Surrogate-model predictions

We ran ML-estimated HSE on Cu on Hf's site next to La on Hf's site in HfO2 (Pca21) and found that its pairing energy for E$_{F}$ at the CBM (energy released on pairing) is -0.04 eV.